The numbers that follow are not calculations or measurements: all are machine-learned estimates of what the specified method would give. Some random noise has been added.

For the incremental binding energy (separate cluster and interstitial minus the combined complex, all neutral) of diamond-cubic germanium (Fd-3m) containing an interstitial Co atom attached to a vacancy whose nearest neighbours include four Sn, ML-predicted HSE06 hybrid DFT yields 2.0 eV.
At the ML-predicted HSE06 hybrid DFT level, the interstitial detachment energy (cost of moving the added interstitial far from the cluster, all species neutral) for the vacancy-centred MgV cluster in diamond cubic Si (Fd-3m) with the Cu_i defect attached is 2.8 eV.
For a nearest-neighbor Pd_Si–Ta_i pair in zinc-blende SiGe (ordered alloy), the ML-predicted HSE06 hybrid DFT binding energy (positive if they attract) (between neutral defects) is 1.97 eV.
The binding energy (positive if they attract) (between neutral defects) that ML-predicted HSE06 hybrid DFT assigns to a tungsten–fluorine defect pair (W$_{i}$–F$_{Ge}$) in zinc-blende Si$_{0.5}$Ge$_{0.5}$ (an ordered alloy) is about 2.06 eV.
The ML-predicted HSE06 hybrid DFT binding energy (neutral pair from neutral constituents, positive if bound) for Br on Ge's site next to N on Ge's site in diamond-cubic Ge (Fd-3m) is about 2.20 eV.
[ML-predicted HSE06 hybrid DFT] The pair binding energy for neutral pair from neutral constituents (positive means attraction) for B on Si's site next to interstitial Pt in zinc-blende SiGe (F-43m, an ordered alloy) is 0.94 eV.
According to ML-predicted HSE06 hybrid DFT, the E_bind for neutral defects (positive if bound) for Cu_Ge-B_i in zinc-blende Si0.5Ge0.5 (F-43m, no. 216, ordered alloy structure) equals 3.20 eV.
For the binding energy (positive if they attract) (between neutral defects) of scandium at an interstitial site complexed with substitutional bromine on the silicon site in zincblende Si$_{0.5}$Ge$_{0.5}$ (an ordered alloy), ML-predicted HSE06 hybrid DFT yields 2.7 eV.
Going by ML-predicted HSE06 hybrid DFT, the E_bind for neutral pair from neutral constituents (energy released on pairing) for Fe on Ge's site next to interstitial Mo in diamond-cubic Ge (Fd-3m) should be 2.07 eV.
Method: ML-predicted HSE06 hybrid DFT; property: binding energy Eb for neutral defects (positive if bound); structure: the Cr–Au complex (Cr_i–Au_Si) in zincblende SiGe (an ordered alloy); value: 1.4 eV.
